compound	symmetry	theory	remark	result
Al0.47La0.2Hf0.17Ta0.16O1.75 glass	-	ML-r2SCAN+rVV10	a learned potential made the glass	modulus of elasticity 117 GPa
Sr2GeBiP	P21/m	ML-r2SCAN+rVV10	without LO-TO splitting	highest Γ-point phonon frequency 361 1/cm
Pd with Hg in solid solution (500 K)	-	ML-r2SCAN	-	ΔG_seg at grain boundaries -0.2 eV
Ag2InO4	Fddd	ML-HSE06	-	predicted bandgap energy 0.1 eV
TaSn2–F-terminated diamond(111) interface	-	ML-r2SCAN	-	specific interface energy γi -4.3 J m-2
Zn0.68Si0.18W0.14O1.46 glass	-	ML-r2SCAN+rVV10	a learned potential made the glass	ρ 5.3 g/cm^3
Fm-3m CaS(100) on I-42d CuGaSe2(110)	-	ML-r2SCAN+rVV10 with HSE06 band edges	-	ΔEv (CaS relative to CuGaSe2) -1.3 eV
(02-21) CoPdGa2 surface	P-3m1	ML-r2SCAN+rVV10	-	surface energy σ 1.6 J m-2
K4Ba4Ce4Ta3AsO24	Pm	ML-r2SCAN	without LO-TO splitting	highest Γ-point phonon frequency 825 1/cm
TiV2Sb	P42/mmc	ML-r2SCAN	-	formation energy per atom -0.3 eV per atom
LaPtCu2	R3m	ML-r2SCAN	-	formation energy per atom -0.5 eV per atom
BSb3O6	R-3m	ML-HSE06	-	predicted bandgap energy 3.9 eV
ML bismuth oxychloride/niobium(110)	-	ML-r2SCAN+rVV10 with HSE06 band edges	this method failed a lab check	electron injection barrier -0.4 eV
X1-Gd2SiO5	-	ML-r2SCAN	-	ε(0) 15
Au with Li in solid solution (650 K)	-	ML-r2SCAN	-	ΔG_seg at grain boundaries -0.1 eV
Zr3Cu2Au4	C2/m	ML-r2SCAN	-	bulk modulus 148 GPa